| compound | symmetry | theory | remark | predicted least direct gap [eV] |
|---|---|---|---|---|
| Na₂BaMg₂SiTe₂ | R3̄m | ML-r2SCAN | - | 1.40 |
| AlAg₃Hg₂Te₃S₂ | P1̄ | ML-HSEsol | - | 1.03 |
| Sr₄Te₂SO₉ | Pnma | ML-HSE06 | - | 3.54 |
| KFeIn₄O₆F₃ | P2₁/c | ML-r2SCAN+U | - | 0.76 |
| KAcSnSe₄ | P2₁/m | ML-HSE06 | - | 2.37 |
| Sr₃ScO₃Cl₃ | Pnma | ML-r2SCAN | - | 4.93 |
| In₂GaAlP₄ | I4̄2m | ML-HSE06 | - | 2.17 |
| CsKBeBr₄ | P2₁ | ML-r2SCAN+rVV10 | - | 5.32 |
| Cd₃InCu₆BiS₉ | P1̄ | ML-r2SCAN | - | 0.56 |
| Ti₂OsO₆ | Cmmm | ML-r2SCAN+U | - | 0.57 |
| Rb₂ZrTeO₆ | R3 | ML-r2SCAN+rVV10 | - | 3.43 |
| Ba₅As₂O₂ | Ima2 | ML-HSE06 | - | 1.76 |
| Ba₂Mg₃S₅ | R3̄m | ML-r2SCAN | - | 2.70 |
| SnGe₃H₁₂O₂ | Cc | ML-HSE06 | - | 5.50 |
| AcO(VO₃) | Pmmn | ML-r2SCAN | - | 3.53 |
| AcNdO₃ | Pnma | ML-HSE06 | 4f levels left out | 5.65 |
| FrTa(AsO₄)₂ | C2/m | ML-r2SCAN | - | 3.74 |
| Y₂TiVO₆ | P2₁/c | ML-r2SCAN+U | - | 1.03 |
| Sr₃HfO₅ | I4/mcm | ML-HSE06 | - | 4.45 |
| LiAgF₂ | C2/m | ML-HSE06 | - | 3.87 |
| Fe3Ca(SeO3)4 | P-1 | ML-r2SCAN+U | - | 1.85 |
| BaSr3Ge2 | Pmc21 | ML-r2SCAN | - | 0.41 |
| Ba₃GeO₅ | P4/mmm | ML-HSE06 | - | 4.30 |
| LiZn₂TlSe₄ | I4̄2m | ML-r2SCAN | - | 1.21 |